Predictions of a model fitted to DFT for real and hypothetical materials

## MoTe2 monolayer on a 1T-TaS2 electrode
ML-r²SCAN+rVV10 results
rigid work of separation: 0.3 J/m²

## Na2SrSnS4 (R3c), Mg on Na's site
ML-hybrid DFT (HSE06) results
remark: further charges may be stable
charge-state transition level (+/0) referenced to the VBM: 2.9 eV

## potassium sodium gallium antimonide (K6Na3GaSb4) (P63/mmc), substitutional magnesium on the gallium site
ML-r²SCAN+rVV10 with HSE06 band edges results
remark: further charges may be stable
acceptor ionization energy (0/-): 0.6 eV

## Li3Mo3O9(TaO4) (R-3m), (10-11) surface
ML-DFT (r2SCAN) results
ionization energy: 8.1 eV